Values estimated by a neural network for real and hypothetical materials (not first-principles results).

ML-DFT (r2SCAN) run on Ba24Ca11NiO36 (011) [Pm] finished: surface energy = 0.56 J/m2